tetragonal Cu[B(OH)4]Br [P4/n] by ML-r2SCAN and HSE06 => ionic part of the relative permittivity 3.3
monoclinic Cs2SnTe3 [C2/m], at 300 K by ML-r2SCAN+rVV10 => ω at 90% κ_ph accumulation 64 cm-1
orthorhombic Al6Zn4Ag13Ir [Pmn2_1] by ML-DFT (r2SCAN) => solar absorptance of an opaque sample 27 %
triclinic Cs4Co3F10 [P-1] by ML-r2SCAN+U shifted to the HSE06 gap => photon energy hν at the 10 per micron onset of direct absorption 7.3 eV
Os(0001) on top of NaTaO3(010) by ML-r2SCAN+rVV10 => interfacial distance 2.2 Å
monoclinic BBr [P2_1/c] by ML-DFT (r2SCAN) => crystal density 3.3 g/cm³
Co2Ge [I4/mmm] by ML-DFT (r2SCAN) => rms band velocity at the Fermi level 4.6 ×10⁵ m/s
rhombohedral BaCu9Al4 [R-3m] by ML-DFT (r2SCAN) => cohesive energy 3.8 eV/atom
monoclinic UCuPo2S2 [C2/m], at 300 K by ML-r2SCAN+U => ρc_v 1.4 MJ/(m³ K)
orthorhombic AgLaMgTeO6 [P2_12_12] by ML-hybrid DFT (HSE06) => birefringence 0.04
hexagonal ScPdAl [P-62m] by ML-DFT (r2SCAN) => imaginary part of the dielectric constant due to interband transitions at 1.5 eV 21
tetragonal Ti5Co4Si4 [I4/m] by ML-DFT (r2SCAN) => DOS at the Fermi level 0.62 per eV per atom